According to ML-r2SCAN+rVV10 with HSE06 band edges, the PdBi$_2$–single-layer MoS$_2$ interface (remark: this method failed a lab check) has an electron barrier of 0.24 eV.
At the ML-r2SCAN with HSE06 band edges level, Ge on Cu's site in KCuGeSe3 [Cc] (remark: further charges may be stable) shows a transition level above valence band (+1/0) of 1.10 eV.
At the ML-DFT (r2SCAN) level, the Y–Pt antisite pair in orthorhombic PtY [Pnma] (charge: 0) shows an energy to exchange two nearby atoms of 4.56 eV.
At the ML model of a dielectric-dependent hybrid with spin–orbit coupling level, a Sr$_{0.5}$Ba$_{0.5}$HfO$_3$/SrHfO$_3$ heterostructure, strained to PbHf$_{0.75}$Sn$_{0.25}$O$_3$ (001) (remark: this method failed a lab check) shows a hole barrier from the first layer into the second of 0.04 eV.
According to ML-DFT (r2SCAN), monoclinic K$_5$TaO$_5$(110) [C2/c] has an ionization potential of 2.86 eV.
At the ML model of a dielectric-dependent hybrid with spin–orbit coupling level, a SrGeO$_3$/KNbO$_3$ heterostructure, strained to NaSbO$_3$ (001) (remark: this method failed a lab check) shows an electron barrier from the first layer into the second of 0.39 eV.
At the ML-DFT (r2SCAN) level, Cu2ZrS3 [Pmma] shows an electronic permittivity by r2SCAN of 10.0.
At the ML-r2SCAN+rVV10 level, SrMg2Sb2 [P4bm] (at 300 K) shows an isotopically pure lattice thermal conductivity of 3.8 W/(m K).
According to ML-r2SCAN, averaged at 300 K, over all directions, tetragonal Ba$_2$ThS$_6$ [P4$_2$/nmc] has a mean hole mass of 1.26 mₑ.
At the ML-DFT (r2SCAN) level, Mo alloyed with F (T = 800 K) shows a free energy of segregation to grain boundaries of -2.64 eV.
According to ML-DFT (r2SCAN), tetragonal Ba$_3$Al$_2$O$_5$F$_2$ [I4/mmm] has a static dielectric constant of 14.7.
At the ML-hybrid DFT (HSE06) level, triclinic LaBi$_7$In$_8$O$_{24}$ [P1] shows an estimated band gap of 4.15 eV.
According to ML-r2SCAN+rVV10 with HSE06 band edges, the SnO$_2$ (101)–W (110) interface has an electron barrier of -0.28 eV.
According to ML-r2SCAN with HSE06 band edges, AuIn$_2$ in contact with c-BN (001) (remark: this method failed a lab check) has an electron barrier of 3.13 eV.
According to ML-r2SCAN+rVV10, the KMgF$_3$ (110)–CuAu (101) interface (remark: this method failed a lab check) has a work of separation of 0.51 J/m².
According to ML-DFT (r2SCAN), V$_{Cr}^{0}$ in tetragonal CrNbC$_2$ [P4/mmm] (Cr-rich) has a formation energy of 2.84 eV.
According to ML-DFT (r2SCAN), elpasolite Rb$_2$KYF$_6$ [Fm$\bar{3}$m] has a hole mass of 6.9 m_e.
According to ML-DFT (r2SCAN), tetragonal NiRhPtV [I$\bar{4}$m2] has a bulk modulus of 253 GPa.
According to ML-DFT (r2SCAN), orthorhombic ScGaSn$_2$(041) [Cmcm] has a surface energy of 0.62 J/m².
At the ML-hybrid DFT (HSE06) level, monoclinic Pr$_2$SeSBr$_2$ [P2$_1$/c] shows an electronic permittivity of 5.42.
At the ML-DFT (r2SCAN) level, cubic Sc$_3$Zn$_2$Cr$_2$ [Fm$\bar{3}$m] shows a shear modulus of 41.1 GPa.
According to ML-r2SCAN with HSE06 band edges, HfRh$_3$ in contact with GaN (000$\bar{1}$) (remark: this method failed a lab check) has an electron barrier of 1.22 eV.
According to ML-DFT (r2SCAN), Pb3Mo on amorphous ZrO2 (remark: a learned potential made the glass) has a unrelaxed work of separation of 0.33 J/m².
At the ML-r2SCAN, quasi-harmonic to first order level, SrCa3Hf4O12 [P1] shows a mean linear thermal expansion at 300 K by r2SCAN of 8.2 10⁻⁶/K.
At the ML model of the study of adsorption in HSE06+D4 (starting from r2SCAN's structures) level, rhombohedral CoInO$_3$(10$\bar{1}$4) [R$\bar{3}$c] shows an adsorption energy of H2O by HSE06+D4 of -1.43 eV.
At the ML-DFT (r2SCAN) level, the Al–Ta antisite pair in Heusler Co$_2$TaAl (charge: 0) shows an energy to exchange two nearby atoms of 1.86 eV.
According to ML-DFT (r2SCAN), amorphous Zr55Ti45 oxynitride with 31% N (remark: a learned potential made the glass) has a static dielectric constant of 30.5.
At the ML-DFT (r2SCAN) level, cubic Sc$_2$RhCu [Fm$\bar{3}$m] shows a plasma energy in r2SCAN of 5.61 eV.
At the ML-DFT (r2SCAN) level, CdSiP2 [P41] (temperature: 300) shows a mean lattice thermal conductivity with one isotope of each element at 300 K by the Boltzmann equation in r2SCAN of 9.8 W/(m K).
At the ML model of a learned potential level, Ge–As–Sb glass (53 at.% Ge, 42 at.% As and 5 at.% Sb) shows a density of 4.95 g/cm³.
At the ML-r2SCAN with HSE06 band edges level, N$_{O}$ in olivine-type calcium orthogermanate (in the growth that favours it most) (remark: further charges may be stable) shows a formation energy with Fermi level in mid gap of 2.82 eV.
According to ML-DFT (r2SCAN), V$_{S}^{0}$ in triclinic C$_7$H$_8$N$_6$O$_2$S [P$\bar{1}$] (S-rich) has a formation energy of 1.00 eV.